Estimates, from a fitted model

For each compound: ML-estimated band gap [electronvolts]; ML-estimated polycrystalline bulk modulus [gigapascals]; ML-estimated Young's modulus [GPa]; ML-estimated thermal conductivity [W/(m K)]; ML-estimated hardness [HV]
Cs2MgGe2.7Sn0.3Se8, 2.1 19 25.8 0.56 181
NaTl5(PS4)2, 2.4 23 21.8 0.393 76
Sr3NbBTe3O13, 3.6 58 74 1.00 409
Ba2CaMoAs6O15, 3.0 40 55 1.64 293
Ti0.07Ru6.93IrO16, 0.55 280 260 20.3 1710
Cs2Sb3S8, 2.1 17 25.8 0.86 80
orthorhombic EuCu2SnO4 (Ama2), 1.8 100 93 2.69 470
CrAg(ZrS3)2, 1.1 74 75 1.26 342
La3InSe6, 1.5 62 72 0.81 262
Dy2GeS5, 2.3 69 85 1.53 394
TiO1.8Li0.2, 0.63 160 172 2.80 1099
Rb2Cd3SnAs4, 0.55 33 47.3 1.25 206
Gd(InO2)3, 3.3 160 163 6.5 870
ZnFe0.05Al1.95O4, 5.1 210 272 10.6 1458
KO8P3, 7.6 30 48.1 2.56 371
CuP2H7SeClO6, 3.2 27 38.7 1.51 233
TlGa0.06Al0.94Mo2O8, 3.8 40 57 2.00 455
Na2HgSnS4, 2.4 27 23.9 1.29 117
YVTeS6, 1.3 34 44.2 1.35 226
NaCo0.7Hf1.3O4, 2.7 140 164 2.34 980
hexagonal WS0.06Se1.94 (P63/mmc), 1.6 51 90 26.5 441
SrCd3O4, 2.6 130 133 3.70 486
Sr2ZnSi2Ag4Se9, 1.9 49 48.1 0.394 210
Fe24BO39, 2.2 200 203 8.4 850